{"formula": "interface between MgIr2 and InP(110)", "xc": "ML-r²SCAN", "interface energy [J/m²]": 0.42}
{"formula": "VO2", "sg": "C2/c", "case": "(11-1) surface", "xc": "ML-r²SCAN", "ionization energy [eV]": 5.72}
{"formula": "CaO(001) with an Au(111) overlayer", "xc": "ML-r2SCAN+rVV10", "remark": "this method failed a lab check", "work of separation [J/m²]": 0.82}
{"formula": "Cu2FeSnS4", "sg": "R-3m", "case": "Cu migration by the interstitial mechanism, charge: 1, path: the easiest", "xc": "ML-HSE06 on a learned potential's paths", "migration barrier [eV]": 0.21}
{"formula": "Pmc21 AlInN2(100) [wurtzite (11-20)]/R-3 CaSnO3(01-12) stack, lattice match 4", "xc": "ML-r2SCAN+rVV10 with HSE06 band edges", "valence offset (film less substrate) [eV]": 2.03}
{"formula": "monoclinic LiAcTeO5", "sg": "C2/c", "xc": "ML-r²SCAN", "predicted band gap [eV]": 3.30}
{"formula": "I-42m Zr3GeO8(103)/I-42d ZnGeP2(110) stack", "xc": "ML-r2SCAN+rVV10 with HSE06 band edges", "valence offset (film less substrate) [eV]": -3.04}
{"formula": "monoclinic strontium orthophosphate (Sr3(PO4)2)", "sg": "C2/c", "xc": "ML-r²SCAN", "bulk modulus [GPa]": 78}
{"formula": "a-Si0.58La0.37Sc0.05O1.79", "xc": "an ML model of a learned potential", "density [g/cm³]": 4.01}
{"formula": "Fm-3m LaS(100) on P4/nmm BiOF(001)", "xc": "ML-r2SCAN+rVV10", "remark": "this method failed a lab check", "work of separation [J/m²]": 1.03}
{"formula": "triclinic Li10TlTe3Cl3O", "sg": "P-1", "xc": "ML-r²SCAN", "predicted band gap [eV]": 2.35}
{"formula": "tetragonal HoZr4Mg5(113) surface", "sg": "P4/mmm", "xc": "ML-r²SCAN", "work function [eV]": 3.70}
{"formula": "orthorhombic InSn2S3", "sg": "Immm", "xc": "ML-r²SCAN", "predicted band gap [eV]": 0.00}
{"formula": "a-Ta0.28As0.36Te0.36", "xc": "ML-r2SCAN+rVV10", "remark": "a learned potential made the glass", "Young's modulus [GPa]": 39.5}
{"formula": "tetragonal Mg2ZnIn", "sg": "P4/mmm", "xc": "ML-r²SCAN", "shear modulus [GPa]": 18.5}
{"formula": "rhombohedral Cr2(CO2)3(10-11) surface", "sg": "R-3c", "case": "from the bulk band edges", "xc": "ML-HSE", "ionization energy [eV]": 6.75}
{"formula": "Mo", "sg": "Pm-3n", "case": "dilute Zn solute", "xc": "ML-r²SCAN", "heat of solution from its element [eV]": 0.27}
{"formula": "Cmcm YGe(001)/Pnma SrV2O6(100) stack", "xc": "ML-r2SCAN+rVV10", "remark": "this method failed a lab check", "work of separation [J/m²]": 1.53}
{"formula": "monoclinic CaSn(PO4)2", "sg": "C2/m", "xc": "ML-r²SCAN", "remark": "without LO-TO splitting", "highest zone-center phonon [cm⁻¹]": 1212}
{"formula": "tetragonal Ni8Sn2P", "sg": "P4/mmm", "xc": "ML-r²SCAN", "formation energy [eV per atom]": -0.25}
{"formula": "tetragonal TaWN", "sg": "P4/nmm", "xc": "ML-r2SCAN, quasi-harmonic to first order", "mean linear thermal expansion at 300 K by r2SCAN [10⁻⁶/K]": 5.1}
{"formula": "triclinic Lu10Ti4Si6O35(001) surface", "sg": "P-1", "xc": "ML-r2SCAN+U", "ionization energy [eV]": 6.45}
{"formula": "LaGaO3/K0.5Ag0.5Nb0.75Sb0.25O3 heterojunction on SrSnO3(001)", "xc": "an ML model of a dielectric-dependent hybrid + SOC", "remark": "this method failed a lab check", "electron barrier from the first layer into the second [eV]": -2.32}
{"formula": "orthorhombic Ba2ZnPF3", "sg": "Pmm2", "case": "point defect K_Ba, in the growth that favours it most", "xc": "ML-r2SCAN with HSE06 band edges", "remark": "further charges may be stable", "formation energy with Fermi level in mid gap [eV]": 0.05}
{"formula": "GaAs0.8125P0.1875/AlAs0.5P0.5 heterojunction on GaAs(110)", "xc": "ML-HSE06 + SOC", "remark": "this method failed a lab check", "hole barrier from the first layer into the second [eV]": 0.69}
{"formula": "orthorhombic BiSc3S6", "sg": "Pmc21", "xc": "ML-r2SCAN+rVV10", "predicted band gap [eV]": 1.74}
{"formula": "Nb9Ni4Si", "sg": "I4/mcm", "xc": "ML-r²SCAN", "predicted band gap [eV]": 0.00}
{"formula": "orthorhombic N3Te2", "sg": "Cmcm", "xc": "ML-r²SCAN", "phonon-limited resistivity at 300 K [μΩ cm]": 41.6}
{"formula": "Sr(NO3)2", "sg": "Pa-3", "xc": "ML-r²SCAN", "remark": "without LO-TO splitting", "highest zone-center phonon [cm⁻¹]": 1453}
{"formula": "tetragonal Y2NiAg2", "sg": "I4/mmm", "xc": "ML-r²SCAN", "plasma frequency [eV]": 4.54}
{"formula": "trigonal Sc2Ga4S9", "sg": "P-3c1", "xc": "ML-HSE06 with spin-orbit coupling where it matters, over all directions", "electron effective mass [electron masses]": 0.72}
{"formula": "triclinic SrPbHf2(BO3)4", "sg": "P-1", "xc": "ML-r²SCAN", "mean lattice thermal conductivity with one isotope of each element at 300 K by the Boltzmann equation in r2SCAN [W/(m K)]": 1.84}